# Output of a DFT surrogate for materials that may not exist (not simulated directly)

Calculations on Fe5B2As (I4/mcm) with ML-r²SCAN yield a lowest of the three principal unscreened plasma energies of 3.18 eV.
Calculations on Al2Au2MgTi (P-3m1) with ML-r²SCAN yield a Fermi-surface rms average of v_F of 5.20 ×10⁵ m/s.
Calculations on RuBi2CdO6 (R3) with ML-r²SCAN yield an ionic dielectric constant ε_ion of 29.2.
With ML-r²SCAN, we obtain for Ac2CrNpO6 (R-3) a vibrational free energy at 50 K of 52.7 meV per atom.
With ML-r²SCAN, we obtain for MgAl2ScS6 (C2/c) a C66 of 24.8 GPa.
Calculations on Y7ScIn10Ir6 (Cmmm) with ML-r²SCAN yield a R(550 nm) of 51.8 %.
Calculations on SnAu3Sr2 (Pm) with ML-r²SCAN yield a R(450 nm) of 49.4 %.
With ML-r²SCAN, we obtain for NaGdAl3S3Br7 (C2) (at 300 K) a lattice thermal conductivity along the c axis of 0.44 W/m·K.
Calculations on AlMg2Ge2P5 (P2_1) with ML-r²SCAN yield a cohesive energy per atom of 3.65 eV atom⁻¹.
With ML-r2SCAN+rVV10 shifted to the HSE06 gap, we obtain for K6OI2Cl2 (C2/m) a photovoltaic efficiency limit of a 0.5 μm film from direct optical transitions of 1.6 %.
Calculations on Sc4ZnC2Bi (P-6m2) with ML-r²SCAN yield a volume-normalized absorption cross section of a small nanosphere in water (700–1350 nm) of 6.83 μm²/μm³.
With ML-r2SCAN+rVV10 with HSE06 band edges, we obtain for the Al_Ge defect in MgCu2GeTe4 (I-42m) (remark: further charges may be stable) a (0/−1) thermodynamic transition level below the conduction band edge of 0.87 eV.
Calculations on V2Mg2C (P-3m1) with ML-r²SCAN yield an electronic density of states N(E_F) with SO coupling of 0.523 per eV per atom.
With ML-r²SCAN, we obtain for AuAg2Ba6N (P2_1/c) an electrical resistivity times electron mean free path (ρ·λ) for transport along the best axis of 43.9 ×10⁻¹⁶ Ω m².
With ML-r²SCAN, we obtain for Mg3Pt2Sr3 (Cmcm) a R(550 nm) of 56.9 %.
With ML-r²SCAN, we obtain for ZnCoY4 (C2/c) a degree of transport spin polarisation of 4 %.
Calculations on a film of LaPt2 on Ge(111) with ML-r2SCAN with HSE06 band edges (remark: this method failed a lab check) yield a p-type SBH of 0.14 eV.
Calculations on SnSeO (P3m1) with ML-r2SCAN+rVV10 and r2SCAN yield a highest longitudinal piezoelectric constant e of 0.42 C m⁻².
Calculations on Au3Co2Nb3 (P-62m) with ML-r²SCAN yield a logarithmic volume derivative of the magnetic moment of 3.46.
Calculations on GaPtEu (Pnma) with ML-r²SCAN yield a C12 of 62 GPa.
Calculations on Cr5Se6 (P-31c) with ML-r²SCAN yield a dip reflectivity R_dip of 23.8 %.
Calculations on GaAs0.8125Sb0.1875/Zn0.9375Cd0.0625Se on In0.25Al0.75As(001) with ML-HSE06+SOC yield a predicted E_g(second layer) of 2.09 eV.
With ML-r²SCAN, we obtain for Y2RuIn (P2/m) a D_calc of 6.95 g/cm^3.
Calculations on SnCu2Te3 (Imm2) with ML-r2SCAN+rVV10 yield a ρ·λ of 182 ×10⁻¹⁶ Ω m².